Properties predicted by machine learning (not calculations):

ZrSnO4(100) surface in Cmc2_1, no. 36
functional: ML-r²SCAN+rVV10
VBM depth below vacuum: 7.3 eV

NiAl(110) on Na2O(111) (antifluorite structure)
functional: ML-r²SCAN+rVV10 with HSE06 band edges
n-type Schottky barrier height: 2.6 eV

La5Bi2Sb10As3 in Pm, no. 6
functional: ML-r²SCAN+rVV10
ΔH_f: -0.8 eV atom⁻¹

Cu(AsF6)F in Pnma, (102) surface, from the bulk band edges
functional: ML-r²SCAN
VBM depth below vacuum: 9.0 eV

Ga3WN5(001) surface in P2_1, no. 4, from the bulk band edges
functional: ML-HSE06
VBM depth below vacuum: 6.9 eV

SrHf0.5Ti0.5O3/Ba0.5Sr0.5Sn0.5Ti0.5O3 heterojunction on KTaO3(001)
functional: an ML model of a dielectric-dependent hybrid + SOC
remark: this method failed a lab check
conduction band lineup (Ba0.5Sr0.5Sn0.5Ti0.5O3 measured from SrHf0.5Ti0.5O3): 0.4 eV

Si0.4375Ge0.5Sn0.0625/In0.375Ga0.625As0.125P0.875 heterojunction on In0.75Al0.25P(001)
functional: ML-HSE06 + SOC
remark: this method failed a lab check
conduction band lineup (In0.375Ga0.625As0.125P0.875 measured from Si0.4375Ge0.5Sn0.0625): 0.3 eV

Cs2HgTiO4 in P2_1/m, no. 11
functional: ML-r²SCAN
effective mass of holes: 5 m_e

Ga2V3S6(0001) surface in P-3m1, no. 164
functional: ML-r²SCAN
VBM depth below vacuum: 4.2 eV

amorphous Al76Si24 oxide
functional: ML-r²SCAN+rVV10
remark: a learned potential made the glass
mass per unit volume: 3.0 g/cm^3

ordered Hg0.25Zn0.75Te in P-4m2, no. 115, Mn_Hg defect, defect formation energy minimized over growth conditions
functional: ML-r²SCAN+rVV10 with HSE06 band edges
remark: further charges may be stable
defect formation energy with E_F halfway between the VBM and CBM: -0.1 eV

Mo2O in Pnnm, (010) surface
functional: ML-r²SCAN
surface energy γ: 1.9 J m⁻²

Mo5As2P4 in Cmmm
functional: ML-r²SCAN
shear modulus μ: 106 GPa

YBiHf2O7 in Cc, no. 9
functional: ML-r²SCAN
ΔH_f: -3.2 eV atom⁻¹

AgHg2FeS4 in Cm, no. 8, Mn_Fe defect
functional: an ML model of the study of a defect (r²SCAN+rVV10, against HSE06's band edges)
remark: further charges may be stable
energy of formation of the defect with the Fermi energy at the gap centre, in the growth limit that favours it: 0.3 eV

Sn2TeSe3 in P1, Se vacancy
functional: ML-r²SCAN with HSE06 band edges
remark: further charges may be stable
(+1/0) thermodynamic transition level above the valence band edge: 0.4 eV

Mg2Mo3Sn3(101) surface in Ibam, no. 72
functional: ML-r²SCAN
E_vac − E_F: 4.1 eV

Li2Sn(OH)6 in P2_1/c, no. 14, N_O defect
functional: ML-HSE06
remark: further charges may be stable
(+1/0) thermodynamic transition level above the valence band edge: 1.6 eV

PbTc on amorphous HfSiO4
functional: ML-r²SCAN
remark: a learned potential made the glass; this method failed a lab check
effective work function (EWF): 4.2 eV

olivine-type Mg2SiSe4
functional: ML-r²SCAN+rVV10
effective mass of holes: 1.0 m_e

largely disordered Lu/a-HfO2 interface
functional: ML-r²SCAN
remark: a learned potential made the glass; this method failed a lab check
effective work function (EWF): 3.4 eV

V3C2 in Fddd
functional: ML-r²SCAN
unscreened plasma frequency ω_p from the r²SCAN functional: 2.8 eV

Sr2GeTa3O12 in R-3m, no. 166
functional: ML-HSE06
predicted band gap: 0.0 eV

KLuMo2O8 in Pbcn, no. 60
functional: ML-r²SCAN
remark: without LO-TO splitting
highest-frequency Γ mode without LO–TO splitting: 977 cm⁻¹